These calculated values have been blurred a little, so none is exact.

We consider the (As_Si + Si_C) complex in 4H-SiC (remark: As_Si–Si_C(+1) can rearrange into a lower defect; As_Si–Si_C can rearrange into a lower defect), for which the approximate HSE pairing energy for neutral defects (energy cost of separating the pair) is 0.64 eV.
The approximate HSE data give the pairing energy for neutral defects (energy cost of separating the pair) for C on O's site next to Zn on Al's site in α-Al2O3 (R-3c) as 2.28 eV.
The pairing energy for neutral defects (energy cost of separating the pair) obtained with approximate HSE for the (Sc_Ga + Si_Ga) complex in hexagonal GaN is about 0.1 eV.
The approximate HSE data give the pairing energy for neutral defects (energy cost of separating the pair) for P on Si's site next to interstitial O in beta-Si3N4 (P63/m) as about 3.7 eV.
Estimated pairing energy for neutral defects (energy cost of separating the pair) for Fe on Ga's site next to Zr on Ga's site in beta-Ga2O3 (C2/m) (approximate HSE): about 1.4 eV.
Based on approximate HSE, the pairing energy for neutral defects (energy cost of separating the pair) for Li on Ga's site next to Si on Ga's site in β-Ga2O3 (C2/m) is estimated at about 3.91 eV.
With exchange and correlation described by approximate HSE, the pairing energy for neutral defects (energy cost of separating the pair) for the (Li_Zn + Sn_Ga) complex in ZnGaInO4 (P2/m, no. 10, alloy with ordered site occupancy) is 2.97 eV.
